{"compound": "Fr2NaInBi2", "space_group": "Ibam, no. 72", "system": "point defect Sn_In", "method": "ML-r2SCAN with HSE06 band edges", "remark": "further charges may be stable", "transition level above valence band (+1/0) [eV]": 0.60}
{"compound": "tungsten containing dissolved potassium at 900 kelvin", "method": "ML-DFT (r2SCAN)", "free energy of segregation to grain boundaries [eV]": -2.68}